Estimates, from a fitted model

For each compound: ML-estimated bandgap [eV]; ML-estimated Debye θ [kelvins]; ML-estimated volume per atom [Å³]; ML-estimated static relative permittivity
I-42m Cu1.9Cs0.1HgSnS4 is 0.98 240 22 14.8
TbTiAsSe₀.₃₆O₅.₆₄ is 2.75 420 13.2 17.5
As₁.₅Ba₂S₅Sb₀.₅ is 1.97 220 27 15.3
Cu₁.₂₂₂Ga₄.₉₈₇Sc₀.₂Se₇.₅₉₁ is 1.87 250 24 10.5
LuNb(SrO₃)₂ is 3.91 440 13.7 28.0
HfGeSe₄ is 1.27 210 24 18.1
BaTe₀.₉S₀.₁ (#225) is 3.07 170 41 11.1
RbTbTe2 is 2.24 180 37 11.2